Q: What does ML-r2SCAN+U give for Am2ScCrO6 (P21/c)?
A: The hole eff. mass is 8.7 m_e.

Task: estimate the ML-r²SCAN result for K2TiSi3O9 (P-1).
Answer: hole eff. mass 6.7 m_e

Q: What does ML-r²SCAN give for Ga4O5 (C2/m)?
A: The hole eff. mass is 1.78 m_e.

Task: estimate the ML-r²SCAN result for Sr6MgIn6Hg2O18 (P21/c).
Answer: hole eff. mass 1.68 m_e

Task: estimate the ML-r²SCAN result for InAsO4 (Pnma).
Answer: hole eff. mass 3.10 m_e

Task: estimate the ML-r²SCAN result for RbRhSe2 (R-3m).
Answer: hole eff. mass 1.39 m_e

Q: What does ML-r2SCAN+rVV10 give for C7H7NS4W (P-1)?
A: The hole eff. mass is 5.7 m_e.

Task: estimate the ML-r²SCAN result for Al2TiO5 (Pnma).
Answer: hole eff. mass 3.3 m_e